compound  space group  functional  result
SrF₂(110) on AgCl(100), lattice match 2  -  ML-r2SCAN+rVV10  interfacial dipole shift -1.32 eV
TiGa4B4  I4/mmm  ML-r2SCAN  product of bulk resistivity and mean free path (ρ_0λ) along the optimal axis 10.7 ×10⁻¹⁶ Ω m²
Zn3BeO4  P-43m  ML-r2SCAN and r2SCAN+rVV10  phonon contribution to the static permittivity 4.59
Er₂Ti₃Si₈Ni₃Rh₂  P-4m2, no. 115  ML-r2SCAN  mean imaginary part of the interband dielectric function from 800 to 2500 nm 33.8
TiPtAl₆ intermetallic  P4/mmm, no. 123  ML-r2SCAN  estimated E_g (with SOC) 0.00 eV
La6NpS12  R-3  ML-r2SCAN  energy offset ΔE to the next same-spin valence band 0.006 eV
YNTeGe₂  I4/mmm, no. 139  ML-r2SCAN  resistivity–mean free path product along the worst axis 125 ×10⁻¹⁶ Ω m²
caesium calcium hydride (CsCaH₃)  Pm-3m, no. 221  ML-r2SCAN  polaronic electron mass 0.66 m0